In place of calculations or measurements, all entries below give a machine-learned model's estimate of what the named method would yield. Some random noise has been added.

If ML-estimated r2SCAN is used for one carbon atom in place of a host Si atom at the interface that Si (001) forms with a-Y0.6B0.4O1.5 (remark: an idealized interface; a learned potential made the glass), the resulting best-site segregation energy (interface minus semiconductor interior) is -1.8 eV.
This section concerns a complex of Br on a lattice site and Te on a lattice site (Br_Si–Te_Si) in Si, whose binding energy E_b (neutral pair from neutral constituents, positive if bound) in ML-estimated HSE06 is 2.1 eV.
Based on ML-estimated r2SCAN, the relaxed separation energy per unit area for MoSi2 (101) covered first with 13.0 atoms of chromium per square nanometre and then with W (110) (remark: not checked against measurements) is estimated at about 4.3 J/m^2.
Result for a vacancy whose nearest neighbours include two Be and one In in Ge, ML-estimated HSE06 level, total binding energy (energy released on assembling the neutral cluster from isolated neutral defects): about 2.7 eV.
In this work, the segregation energy for one hafnium atom in an interstitial position at the interface of Si (001) with an overlayer of YPd3 (remark: an idealized interface) at the ML-estimated r2SCAN level is about -2.4 eV.
Q: What is the ML-estimated r2SCAN+rVV10 relaxed work of separation (impurity left on the energetically preferred surface) for an interface holding 10.4 oxygen atoms per square nanometre between Rh (111) and Pt-terminated PtCoO2 (0001) (remark: this method has passed no lab check, and failed one on pairs that react)? A: about 3.1 J/m^2.
Estimated interstitial trapping energy (energy before capture minus energy after, neutral charge states throughout) for a dopant-vacancy complex of composition In3V in Ge after capturing tantalum at an interstitial site (ML-estimated HSE06): 2.2 eV.
With exchange and correlation described by ML-estimated r2SCAN, the relaxed work of adhesion for Cu (111) bonded to LaGaO3 (100) with boron at a coverage of 1/2 ML in between (remark: not checked against measurements) is about 1.6 J/m^2.
The short answer is that the ML-estimated HSE06 binding energy Eb (neutral pair from neutral constituents, > 0 is attractive) for a complex of bismuth on the copper site and an interstitial sulfur atom (Bi_Cu–S_i) in cuprite (Cu2O) is 1.8 eV.
The ML-estimated r2SCAN prediction for the work of adhesion (energy per area to part the interface into relaxed surfaces, leaving the impurity where the energy is lower) of an overlayer of Re (0001) on WO3 (010) with silicon at 0.59 monolayer coverage at the buried interface (remark: not checked against measurements) is 0.9 J/m^2.
Applied to hafnium at an interstitial site adjacent to sodium at an interstitial site in zincblende Si0.5Ge0.5 (alloy with ordered site occupancy), ML-estimated HSE06 gives the E_bind (neutral defects, energy cost of separating the pair) as 0.9 eV.
Entry for the PGe3V cluster in Si: ML-estimated HSE06 total binding energy (neutral cluster relative to all its separate neutral parts, positive if bound) = about 2.7 eV.
Going by ML-estimated r2SCAN, the segregation energy (final minus initial energy as the dopant leaves the semiconductor interior for the best interface site) for a single tellurium atom replacing Si where Pb meets Si (001) (remark: an idealized interface) should be -2.2 eV.
With ML-estimated r2SCAN+rVV10, the interfacial work of separation (both surfaces relaxed, impurity retained by the one that binds it more strongly) for La (111) on TiN (001) with hydrogen at a coverage of 1.44 ML between them (remark: this method has passed no lab check, and failed one on pairs that react) is about 1.7 J/m^2.
Entry for the Ir (001)/LiYF4 (112) interface after the addition of nitrogen at 0.46 monolayer coverage (remark: not checked against measurements): ML-estimated r2SCAN work of adhesion (energy per area to part the interface into relaxed surfaces, leaving the impurity where the energy is lower) = about 0.3 J/m^2.
